Surrogate-model predictions

crystal	case	functional	remark	transition level above valence band (-1/-2) [eV]
cubic BN	Zn on the B site paired with a V_N vacancy	ML-predicted HSE06	shallow levels aren't counted	5.23